Estimates, from a fitted model

ML-estimated static dielectric constant
Cs<sub>2</sub>O<sub>11</sub>V<sub>4</sub> 14.3
Ni(GdO2)2 22.5
NiO<sub>6</sub>SiTe 9.1
Zr0.79Ti0.21O2 32.0
Na<sub>3</sub>Ta<sub>0.75</sub>Nb<sub>0.25</sub>B<sub>0.076</sub>O<sub>4.115</sub> 12.2
CsK<sub>3</sub>PbS<sub>4</sub> 8.2
BaLa<sub>2</sub>O<sub>6</sub>Sn 21.3
Sn3O7 12.1
GdTbV2O8 11.4
Ca<sub>2</sub>N<sub>0.25</sub>Ge<sub>0.75</sub> (R-3m, #166) 22.9
CaMgS<sub>6</sub>Si<sub>2</sub> 9.4
Fm-3m Ba2YNbCe0.0152Pr0.0008O6.032 44.2
HgGeO3 12.3
NiO<sub>3</sub>Tb 22.0
Be<sub>5</sub>S<sub>15</sub>Ti<sub>2</sub>Zr<sub>3</sub> (R3m, #160) 30.5
EuAs2IO7 9.8